amorphous (La$_{2}$O$_{3}$)$_{0.38}$(Al$_{2}$O$_{3}$)$_{0.273}$(MgO)$_{0.347}$ | ML-r2SCAN with HSE06's shift (remark: a learned potential made the glass; this method failed a lab check) | estimated band gap energy by the Tauc method: 5.45 eV